Surrogate-model predictions

Pnma Ru2Si (001) on top of Pnma Ru4Si3 (001); ML-r2SCAN+rVV10; work of interfacial separation 5.5 J m⁻²
Fm-3m Mg2Sn (110) on top of I41/a BaAu2O4 (112); ML-r2SCAN+rVV10; work of interfacial separation 3.69 J m⁻²
F-43m BAs (110) on top of P41212 SiO2 (100); ML-r2SCAN+rVV10; work of interfacial separation 2.27 J m⁻²
Im-3m V (110) on top of P63mc CdS (11-20); ML-r2SCAN+rVV10 (remark: this method failed a lab check: work of separation); work of interfacial separation 2.56 J m⁻²